W<sub>2</sub>OS<sub>3</sub> [Pm, #6], N<sub>S</sub> | ML-r2SCAN+rVV10 with HSE06 band edges (remark: further charges may be stable) | (0/−1) defect level above the top of the valence band: 0.15 eV
amorphous Ti67Zr22Ta11 oxide | ML-r2SCAN with HSE06's shift (remark: a learned potential made the glass; this method failed a lab check) | predicted Tauc bandgap E<sub>g</sub>: 4.13 eV
NbNi3 on GaN(0001) | ML-r2SCAN with HSE06 band edges (remark: this method failed a lab check) | φ<sub>Bn</sub>: 1.04 eV
MgRh<sub>5</sub>In<sub>4</sub> [C2/m, #12] | ML-r²SCAN | modulus of rigidity (G): 74 GPa
Zn<sub>2</sub>Co<sub>2</sub>SiO<sub>7</sub> [P-1, #2] | ML-HSEsol | formation enthalpy: -1.79 eV/atom
TiAl<sub>2</sub>C<sub>2</sub>(31-1) slab [C2, #5] | ML-r²SCAN | surface energy σ: 1.61 J m-2
Zr2Si on ZnO(0001) | ML-r2SCAN with HSE06 band edges (remark: this method failed a lab check) | φ<sub>Bn</sub>: -0.54 eV
Zn<sub>4</sub>TeS<sub>3</sub> [I-42m, #121], temperature: 300 K | ML-r²SCAN | κ<sub>L</sub> (isotopically pure): 15.8 W/mK
ScAgMoAs<sub>4</sub>S<sub>7</sub> [P-1, #2] | ML-HSE06 | predicted band gap E<sub>g</sub>: 0.97 eV
amorphous Ti-Ta-O (cation ratio Ti:Ta = 67:33) | ML-r²SCAN (remark: a learned potential made the glass) | static dielectric constant: 26.2
C<sub>8</sub>H<sub>19</sub>ClGaN [P-1, #2] | ML-r2SCAN+rVV10 (remark: without LO-TO splitting) | highest Γ-point phonon frequency: 3168 cm⁻¹
amorphous germanium-arsenic-selenium (7 at.% Ge, 39 at.% As and 54 at.% Se) | ML-r2SCAN+rVV10 (remark: a learned potential made the glass) | Young's modulus (Y): 15.7 GPa
LiSr<sub>2</sub>Mg<sub>12</sub>Ni<sub>4</sub>AlO<sub>20</sub> [C2/m, #12] | ML-r2SCAN+U+rVV10 | mean hole effective mass m<sub>h</sub>*: 3.12 m0
Y<sub>4</sub>Ge<sub>3</sub>B<sub>2</sub>O<sub>15</sub> [C2/c, #15], Be<sub>B</sub> | ML-DD-RSH-CAM (remark: further charges may be stable) | (0/−1) defect level above the top of the valence band: 2.34 eV
fcc germanium, dilute limit of Ta doping | ML-r²SCAN | enthalpy of solution from the pure element: 1.57 eV
C28H22Cl4O4 [P-1], (001) surface, from the bulk band edges | ML-HSE06 | ionization energy: 5.73 eV